Surrogate-model predictions for real and hypothetical materials (not calculations):

monolayer MoTe2 on Ti(11-20) by ML-r2SCAN+rVV10 => unrelaxed W_sep 2.40 J/m2